Compound  Space group  Functional  Shear modulus [GPa]
CaBi3S6  P2_1/m  ML-r2SCAN  16
Y3UGa3W2O18  P1  ML-r2SCAN  71
Rb2Pb2Se3  C2/c  ML-r2SCAN+rVV10  9
Sb2Ir2Pb  Cmmm  ML-r2SCAN  36
Hf3Mn8Zn  P3m1  ML-r2SCAN  73
Sc2Co3  Immm  ML-r2SCAN  50
DyPd3S4  Imm2  ML-r2SCAN  29
VMnB2  Amm2  ML-r2SCAN+rVV10  219
La4IrCu2Si3HI  R3m  ML-PBEsol  34
CdH10Si8O12  P-1  ML-r2SCAN+rVV10  10
Sc2V2H2Pd5  Cmcm  ML-r2SCAN  57
GeTaN3  P-4m2  ML-r2SCAN+rVV10  94